According to ML-r2SCAN, InSr7 in Fm-3m, cubic has an estimated bandgap energy of 0.00 eV.